# Values estimated by a neural network for materials that may not exist (not first-principles results)

[ML-r2SCAN, quasi-harmonic to first order] GeGa2O5 in C2/m: r2SCAN-calculated average linear thermal expansivity at T = 300 K = 4.9 10⁻⁶/K